| compound | symmetry | system | method | remark | result |
|---|---|---|---|---|---|
| Ra2LaYIn2O8 | I-4 | - | ML-r²SCAN | - | predicted bandgap energy 2.91 eV |
| Ba (110) in contact with Al-ended AlB2 (0001) | - | - | ML-r2SCAN+rVV10 | this method failed a lab check | W_sep 1.93 J/m^2 |
| C12H13NO3RuSi | P-1 | (100) surface, from the bulk band edges | ML-HSE | - | E_vac − E_VBM 5.81 eV |
| CaIn | Pm-3m | - | ML-r²SCAN | - | ρ(300 K) 19.0 μΩ-cm |